Approximate values: calculated results with some random noise added.

For reference, the approximate r2SCAN+rVV10 interface separation energy for P-31m CdAs2O6 (10-10) covered by Fm-3m ScN (100) is about 0.0 J/m2.
In approximate r2SCAN, the ideal work of separation with unrelaxed surfaces associated with MoNi/ZrO2 (remark: a learned potential made the glass) is 2.17 J/m2.
Turning to a Σ13(134) grain boundary in Ir with C in hole 3 and F for its roomy atom and N for its tight atom, the approximate r2SCAN (Ansatz, on a learned potential's structure, grain ang: 11.5, mesh ang: 24) segregation energy per point defect amounts to -1.62 eV.
Estimated metastable triple donor level (2+/3+) below Ec for a tellurium divacancy (Va_Te–Va_Te) in cadmium telluride (CdTe) (approximate HSE06): about 1.27 eV.
